{"compound": "C₄H₇I₂NS₂", "space_group": "Cc", "system": "point defect Ni_H", "method": "ML-HSE", "remark": "further charges may be stable", "charge-state transition level (-/0) referenced to the VBM [eV]": 1.94}